compound & symmetry & method & result \\
\hline
LaNa3Se3 & #148 & ML-r²SCAN shifted to the HSE06 gap & limiting efficiency of a 0.5-micrometre-thick solar cell based on the direct absorption spectrum 0.9 % \\
CLa6Y2 & #225 & ML-DFT (r2SCAN) & CIE 1976 lightness 83.2 \\
Co7O48Pt21 & #87 & ML-r²SCAN+U & spin polarization of the current 22 % \\
BrI2Tl & #12 & ML-r²SCAN+rVV10 & hole density-of-states effective mass 2.69 m_0 \\
Co3Ge4LiSi14 & #12 & ML-DFT (r2SCAN) & volume per atom 16.3 Å^3/atom \\
ordered CaTi2Cd0.5Hg0.5O6 & #146 & ML-DFT (r2SCAN) & 11 component of the elastic stiffness tensor in Voigt notation 297 GPa \\
Ba6N3At2Cl & P-3m1 & ML-r²SCAN+rVV10 shifted to the HSE06 gap & birefringence Δn at 589 nm 0.026 \\
cubic BaMoO3(110) covered by hexagonal AlB2(0001) & - & ML-r²SCAN+rVV10 & junction contact potential 2.12 eV \\